Rough figures, taken from calculations and perturbed at random.

The approximate HSE06 hybrid DFT result for the metastable donor level (0/+1) below Ec of a C_{O}-La_{Zr} pair in monoclinic O2Zr (P2_1/c) is 2.0 eV.
For a Ga_{Al}-Zr_{Al} pair in alpha-Al2O3, the approximate HSE06 hybrid DFT metastable donor level (0/+1) below Ec is about 1.80 eV.
For the metastable triple acceptor level (−3/−2) below Ec for a Mg_{Zr}-N_{O} pair in baddeleyite (O2Zr), the approximate HSE06 hybrid DFT value is about 2.33 eV.
Note on a V_{Zr}-H_{i} pair in monoclinic O2Zr (remark: the host may rearrange around v_Zr–H_i(0)): metastable acceptor level (−1/0) below Ec with approximate HSE06 hybrid DFT is 3.61 eV.
With approximate HSE06 hybrid DFT, the metastable acceptor level (−1/0) below Ec for a Ba_{Hf}-C_{O} pair in baddeleyite-type HfO2 is about 2.1 eV.
In the case of Ga on Si's site next to interstitial K in α-quartz SiO2 (P3221) (remark: the host may rearrange around Ga_Si–K_i(-2); some electrons of Ga_Si–K_i(-2) may be the host's own), the metastable double acceptor level (−2/−1) below Ec from approximate HSE06 hybrid DFT is about 1.29 eV.
Density functional theory with approximate HSE06 hybrid DFT puts the metastable triple donor level (+2/+3) below Ec for a La_{Hf}-N_{O} pair in HfO4Zr (Pc, alloy in an ordered configuration) at about 4.6 eV.
This section concerns C on O's site next to Sc on Zr's site in monoclinic ZrO2 (P21/c), whose metastable triple acceptor level (−3/−2) below Ec in approximate HSE06 hybrid DFT is about 2.44 eV.
The approximate HSE06 hybrid DFT data give the metastable donor level (0/+1) below Ec for S on C's site next to interstitial O in 4H-SiC (P63mc) as about 2.30 eV.
System: a C_{O}-Sr_{Hf} pair in HfO4Zr (Pc, alloy in an ordered configuration) (remark: the host may rearrange around C_O–Sr_Hf(+2)); functional: approximate HSE06 hybrid DFT; metastable triple donor level (+2/+3) below Ec: 3.1 eV.
